Machine-learning estimates, not calculations

With estimated HSE06, we obtain for the nearest-neighbour pair of C occupying one O site and a single B atom replacing Si in hafnon (HfSiO4) a binding energy (positive if they attract) (B_Si(-1) + C_O(-2) → B_Si–C_O(-3)) of -1.17 eV.
With ML-HSE06, we obtain for C on Si's site next to Zn on Si's site in 3C-SiC an equilibrium binding energy at the conduction band's bottom of 0.05 eV.